Machine-learning estimates, not calculations

Calculations on the Ga_Si–Re_Si complex in low quartz (silica) with ML-HSE06 (remark: shallow levels aren't counted) yield a transition level above valence band (0/-1) of 5.31 eV.
With ML-predicted HSE06, we obtain for the Sc_Zr–W_Si complex in zircon (ZrSiO4) (remark: shallow levels aren't counted) a transition level above valence band (0/-1) of 4.53 eV.
With ML-estimated HSE06, we obtain for the La_Ga–Sr_In complex in InGaZnO4 (IGZO) [#10] (an ordered alloy) (remark: shallow levels aren't counted) a transition level above valence band (+1/0) of 0.37 eV.
Calculations on the Fe_La–P_O complex in hexagonal lanthanum oxide with surrogate HSE06 (remark: shallow levels aren't counted) yield a transition level above valence band (+1/0) of 2.76 eV.
Calculations on the Mo_Hf–Li_i complex in polar orthorhombic hafnium oxide [#29] with surrogate HSE06 (remark: shallow levels aren't counted) yield a transition level above valence band (+1/0) of 4.29 eV.
Calculations on the Na_Ce–Zr_Ce complex in ceria (CeO2) [#225] with ML-predicted HSE06 (remark: shallow levels aren't counted) yield a transition level above valence band (+1/0) of 0.75 eV.
With ML-estimated HSE06, we obtain for the Mn_Al–H_i complex in wurtzite aluminum nitride (remark: shallow levels aren't counted) a transition level above valence band (0/-2) of 4.08 eV.
Calculations on Al on Mg's site next to interstitial N in MgO [Fm-3m] with ML-HSE06 (remark: shallow levels aren't counted) yield a transition level above valence band (+3/+2) of 0.68 eV.
With surrogate HSE06, we obtain for the Na_Sn–Sr_Sn complex in rutile tin dioxide [#136] (remark: shallow levels aren't counted) a transition level above valence band (-4/-5) of 2.8 eV.
With ML-HSE06, we obtain for the Cu_Ga–Be_i complex in alpha-gallium nitride (remark: shallow levels aren't counted) a transition level above valence band (+1/0) of 0.57 eV.
Calculations on the carbon self-interstitial complexed with vanadium in an interstitial position in cubic diamond (carbon) with ML-estimated HSE06 (remark: shallow levels aren't counted) yield a transition level above valence band (0/-1) of 4.28 eV.
Calculations on the F_O–P_O complex in monoclinic gallium oxide with ML-predicted HSE06 (remark: shallow levels aren't counted) yield a transition level above valence band (+2/0) of 2.17 eV.
Calculations on the Co_Si–V_Si complex in 3C-silicon carbide [#216] with surrogate HSE06 (remark: shallow levels aren't counted) yield a transition level above valence band (0/-1) of 1.37 eV.
With ML-estimated HSE06, we obtain for tin on a lattice site complexed with vanadium in an interstitial position in germanium-I (remark: shallow levels aren't counted) a transition level above valence band (+1/0) of 0.7 eV.
Calculations on the C_Zr–Si_Hf complex in HfZrO4 (HZO) [#7] (an ordered alloy) with ML-HSE06 (remark: shallow levels aren't counted) yield a transition level above valence band (+3/+2) of 0.74 eV.
With ML-predicted HSE06, we obtain for Br on Te's site next to Hf on Cd's site in zinc-blende CdTe [F-43m] (remark: shallow levels aren't counted) a transition level above valence band (+3/+1) of 1 eV.